# Predictions of a model fitted to DFT for possibly hypothetical materials (not calculations)

When a (1 0 0) slab of tetragonal strontium zirconium trioxide (SrZrO3) (I4/mcm) (from the bulk band edges) is calculated with ML-HSE06 hybrid DFT, the IP is 7.06 eV. We ran ML-r2SCAN+rVV10 on the triclinic Nb2Te9(0 1 -1) surface (P-1) (from the bulk band edges) and found that its IP is 4.65 eV. When the rhombohedral ZnMoF6(10-14) surface (R-3) (from the bulk band edges) is calculated with ML-HSE06 hybrid DFT, the IP is 8.27 eV. When the orthorhombic Ge2ZnHfS5(1 0 0) surface (Cmc21) (from the bulk band edges) is calculated with ML-r2SCAN meta-GGA, the IP is 5.39 eV. When the hexagonal Ba5(SbO4)3F(11-20) surface (P63/m) (from the bulk band edges) is calculated with ML-r2SCAN meta-GGA, the IP is 5.27 eV. When the orthorhombic PtPS(0 1 1) surface (Pnma) (from the bulk band edges) is calculated with ML-r2SCAN meta-GGA, the IP is 5.78 eV. When the monoclinic Cs2WO(O2)F4(1 1 1) surface (Cc) (from the bulk band edges) is calculated with ML-r2SCAN+rVV10, the IP is 5.84 eV. We ran ML-HSE06 hybrid DFT on the (001) surface of CaSO4 (P2/c) (from the bulk band edges) and found that its IP is 8.92 eV.